- Sr3CePuS2O5 (P-1): ML-r²SCAN m$_e$* 32 m₀